Surrogate-model predictions

PtCoO2(01-12) (R-3m) deposited on BeF2(10-10) (P3121) by ML-predicted r2SCAN+rVV10 (remark: this method failed a lab check: work of separation) -> work of separation 0.9 J/m²
LaYO3(001) (Pnma) deposited on LaSF(001) (P4/nmm) by ML-predicted r2SCAN+rVV10 -> work of separation 0.8 J/m²
V2AlC(0001) (P63/mmc) deposited on NbN(10-11) (P-6m2) by ML-predicted r2SCAN+rVV10 -> work of separation 4.2 J/m²
Fd-3m SrPd2(111) on R-3c GaF3(0001) by ML-predicted r2SCAN+rVV10 (remark: this method failed a lab check: work of separation) -> work of separation 1.7 J/m²
Lu(10-10) (P63/mmc) deposited on ZrTe(10-11) (P-6m2) by ML-predicted r2SCAN+rVV10 -> work of separation 2.5 J/m²
NbB2(11-20) (P6/mmm) deposited on Fe(110) (Im-3m) by ML-predicted r2SCAN+rVV10 -> work of separation 4.4 J/m²
R-3m HgIn(01-12) on Cmcm CaAg(010) by ML-predicted r2SCAN+rVV10 -> work of separation 1.5 J/m²
Rh2P(100) (Fm-3m) deposited on CaCd2As2(0001) (P-3m1) by ML-predicted r2SCAN+rVV10 (remark: this method failed a lab check: work of separation) -> work of separation 2.3 J/m²
Tb2O2Te(103) (I4/mmm) deposited on InP(110) (F-43m) by ML-predicted r2SCAN+rVV10 -> work of separation 0.7 J/m²
YB12(110) (Fm-3m) deposited on CoB(001) (Pnma) by ML-predicted r2SCAN+rVV10 -> work of separation 4.2 J/m²
WS2(0001) (P63/mmc) deposited on Tm2O2S(0001) (P-3m1) by ML-predicted r2SCAN+rVV10 -> work of separation 0.4 J/m²
I4/mmm HfH2(112) on I-43d Cu15Si4(110) by ML-predicted r2SCAN+rVV10 -> work of separation 3.2 J/m²